Estimates, from a fitted model

# ML-estimated thermal conductivity [W/(m K)]; ML-estimated bulk modulus K [GPa]
SrP$_2$PbO$_8$ = 2.41, 64
P4$_2$/mnm KAg$_5$Te$_3$ = 0.206, 36.7
Cs$_{0.3}$Li$_{0.7}$I = 0.58, 14.4
Hf$_3$S$_3$Sb$_4$ = 8.6, 81
Tb$_2$SO$_6$ = 3.43, 127
SrGeS$_3$ = 1.20, 38.0
Zr5Bi3Pd = 8.2, 105
Rb$_2$La$_2$Sb$_2$S$_9$ = 0.84, 24.6
FeCu$_3$S$_3$ = 2.29, 74
P21/c TlAsO2 = 1.49, 24.8
Ba0.53Sr0.47SnO3 = 3.75, 165
NdAgS$_2$ = 1.01, 66
RhRbSi$_6$ = 9.0, 83
RbCl$_{0.9}$Br$_{0.1}$ = 1.92, 16.5
Mg$_2$Si$_{0.71}$Ge$_{0.29}$ = 4.00, 54
Al$_6$Si$_2$Zn$_3$ = 48.4, 77
MgLu$_{0.02}$SiS$_{0.0285}$N$_2$O$_{0.0015}$ = 16.2, 179
BaFe$_4$P$_{12}$ = 9.3, 142
R-3c Sr$_3$P$_2$Se$_8$ = 0.99, 33.7
Ca1.008Mg0.7872Co0.1968Fe0.005Al0.003C2O6 = 4.28, 97
Ge$_2$Al = 31.4, 67
DyNiPb = 12.4, 91
AlNiS = 15.7, 99